- Fe12 La2 Si7 (space group P-6): ML-DFT-r2SCAN Drude plasma frequency 1.54 eV
- Cu2 Pt3 Rh1 Sc3 (space group P-62m): ML-DFT-r2SCAN Drude plasma frequency 3.82 eV
- C2 Co3 Mg1 (space group P6422): ML-DFT-r2SCAN Drude plasma frequency 1.33 eV
- Al1 Pd3 Y2 (space group P63/mmc): ML-DFT-r2SCAN Drude plasma frequency 3.53 eV